Estimated by a model fitted to DFT

According to ML-predicted r2SCAN+rVV10, P42/mnm RuO2 (100) on a Fm-3m CaTe (100) substrate (remark: this method failed a lab check: work of separation) has an interfacial work of separation of 1.25 J/m^2. According to ML-predicted r2SCAN+rVV10, R-3c Ga2O3 (01-12) on a R-3c Al2O3 (01-12) substrate has an interfacial work of separation of 3.98 J/m^2. According to ML-predicted r2SCAN+rVV10, Fm-3m Ag (100) on an I-42m Cu2ZnSiTe4 (110) substrate (remark: this method failed a lab check: work of separation) has an interfacial work of separation of 0.97 J/m^2. According to ML-predicted r2SCAN+rVV10, the CoSi2 (110) (fluorite structure)–W (110) interface (remark: this method has passed no lab check, and failed one on pairs that react) has an interfacial work of separation of 4.63 J/m^2. According to ML-predicted r2SCAN+rVV10, Pm-3m LaPd3 (100) on an I4/mcm W2B (211) substrate has an interfacial work of separation of 4.19 J/m^2. At the ML-predicted r2SCAN+rVV10 level, P4/mbm Hf3Si2 (100) on a Pbcn W2C (010) substrate shows an interfacial work of separation of 4.7 J/m^2. According to ML-predicted r2SCAN+rVV10, Fm-3m Co (100) on a P-62m Pt2Ge (11-21) substrate has an interfacial work of separation of 3.72 J/m^2. At the ML-predicted r2SCAN+rVV10 level, the RuB2 (210) (ruthenium diboride structure)–Ru (0001) interface (remark: this method has passed no lab check, and failed one on pairs that react) shows an interfacial work of separation of 4.26 J/m^2.